# Neural-network predictions for real and hypothetical materials

ML-DFT (r2SCAN) run on indium phosphate (InPO4) in P21/m finished: ionic contribution to the dielectric constant = 4.9